TiON glass (39.4 at.% Ti, 24.2 at.% O and 36.4 at.% N) by ML-DFT-r2SCAN (remark: a learned potential made the glass) => static dielectric constant 36.6
β-(AlₓGa₁₋ₓ)₂O₃ (x = 0.25)/β-AlInₓGa₁₋ₓO₃ (x = 0.5) heterostructure grown on β-Al₀.₂₅In₀.₂₅Ga₁.₅O₃(010) by an ML model of a dielectric-dependent hybrid + SOC (remark: this method failed a lab check) => valence band lineup (β-Al₀.₅Ga₁.₅O₃ measured from β-AlIn₀.₅Ga₀.₅O₃) 0.15 eV
intermetallic Ni₅CuZn₃ in Pm3̄m by ML-DFT-r2SCAN => formation energy per atom -0.13 eV per atom
aluminum titanium oxide glass (Al₀.₈₅Ti₀.₁₅O₁.₅₇₅) by ML-r2SCAN+rVV10 (remark: a learned potential made the glass) => density 3.32 g/cc
ScGa₁₅Al₁₆As₃₂ (scandium gallium aluminum arsenide) in I4̄2m, arsenic antisite on the scandium site (As(Sc)) by ML-r2SCAN with HSE06 band edges (remark: further charges may be stable) => transition level ε(-/0) measured from the VBM 1.80 eV
GeBrF in P21/c by ML-DFT-r2SCAN => valence-band hole effective mass 1.72 m_e
zirconium lanthanum silicon oxide glass (Zr₀.₅₄La₀.₂₃Si₀.₂₃O₁.₈₈₅) by ML-r2SCAN+rVV10 (remark: a learned potential made the glass) => density 5.05 g/cc
Pm₄HgS₂ (promethium mercury sulfide) in Cmcm by ML-DFT-r2SCAN => modulus of rigidity (G) 32.5 GPa
NdSc₃Hf₄O₁₄ (neodymium scandium hafnium oxide) in R3̄m by ML-r2SCAN and HSE06 => static dielectric constant κ 38.7
La3RuC3 in Cmcm by ML-DFT-r2SCAN => formation energy per atom -0.23 eV per atom
silicon scandium titanium oxide glass (Si₀.₈₈Sc₀.₀₇Ti₀.₀₅O₁.₉₆₅) by ML-DFT-HSE06 (remark: a learned potential made the glass) => estimated band gap including tail states 5.36 eV
CuZn(110)–ScPO₄(100) (zircon structure) interface by ML-r2SCAN+rVV10 (remark: this method failed a lab check) => work of separation W_sep 0.55 J/m2
tin zinc aluminum gallium oxide glass (Sn₀.₄₄Zn₀.₂₆Al₀.₂₁Ga₀.₀₉O₁.₅₉) by ML-r2SCAN+rVV10 (remark: a learned potential made the glass) => density 5.69 g/cc
Ge-Sb-Te-S glass (21 at.% Sb, 20 at.% Te and 14 at.% S, balance Ge) by ML-r2SCAN+D3 (remark: a learned potential made the glass) => estimated band gap (tail states excluded) 1.07 eV
Na₂CuCoO₄ (sodium copper cobalt oxide) in Pmn2₁, (1 1 0) face by ML-DFT-r2SCAN => ionization potential (IP) 4.09 eV
Ge1 Lu1 O3 in Pnma, oxygen diffusing interstitially, ion charge: -2, path: the easiest by ML-r2SCAN+U on a learned potential's paths => migration energy barrier 0.54 eV
Ti2LaZn6 in Cmmm by ML-DFT-r2SCAN => estimated bandgap energy 0.00 eV
gallium hafnium oxide glass (Ga₀.₇₈Hf₀.₂₂O₁.₆₁) by ML-r2SCAN with HSE06's shift (remark: a learned potential made the glass; this method failed a lab check) => estimated band gap energy by the Tauc method 4.01 eV
Ge1 Se3 Tl2 in P1̄, chlorine atom occupying a selenium lattice site (Cl(Se)) by ML-DFT-HSE06 (remark: further charges may be stable) => transition level ε(0/+) measured from the VBM 1.25 eV
Zr₇MoB₁₆ (zirconium molybdenum boride) in P6/mmm by ML-DFT-r2SCAN => compression modulus 251 GPa
La₃NbO₇ (lanthanum niobium oxide) in C2 by ML-DFT-r2SCAN => effective mass of electrons 3.3 m_e
Sr2SnO4 in Cmce by ML-DFT-r2SCAN => valence-band hole effective mass 3.5 m_e
intermetallic TiGa₆In in P4/mmm by ML-DFT-r2SCAN => modulus of rigidity (G) 23.3 GPa
CoVO₄ (cobalt vanadium oxide) in I4₁/amd, cobalt antisite on the vanadium site (Co(V)) by ML-DFT-HSE06 (remark: further charges may be stable) => transition level ε(0/+) measured from the VBM 0.57 eV
I4/mmm Sr2TiO4(001) on P42/m PdS(001) by ML-r2SCAN+rVV10 with HSE06 band edges => valence band lineup (Sr₂TiO₄ measured from PdS) -0.97 eV
intermetallic LaY₂Pd₃ in P4/nmm by ML-DFT-r2SCAN => ωp 4.84 eV
intermetallic ScPd₅Cu₂ in Pbam by ML-DFT-r2SCAN => ωp 4.07 eV
intermetallic Sr₂RuZn₆ in P3̄m1 by ML-DFT-r2SCAN => compression modulus 58 GPa
TiGe₂/AlGaN₂(0001̄) metal-semiconductor junction by ML-r2SCAN with HSE06 band edges (remark: this method failed a lab check) => Schottky barrier height for electrons 1.71 eV
AlAs₁₋ₓSbₓ (x = 0.5625)/InₓAl₁₋ₓAs (x = 0.4375) heterostructure grown on InP(001) by ML-HSE06 + SOC (remark: this method failed a lab check) => valence band lineup (AlAs₀.₄₃₇₅Sb₀.₅₆₂₅ measured from In₀.₄₃₇₅Al₀.₅₆₂₅As) 0.36 eV
W(110)–Mo-terminated Mo₂B(001) (CuAl2 structure) interface by ML-r2SCAN+rVV10 (remark: this method failed a lab check) => work of separation W_sep 6.00 J/m2
Ga-Te-Se glass (29 at.% Te and 15 at.% Se, balance Ga) by ML-DFT-r2SCAN (remark: a learned potential made the glass) => static dielectric constant 16.1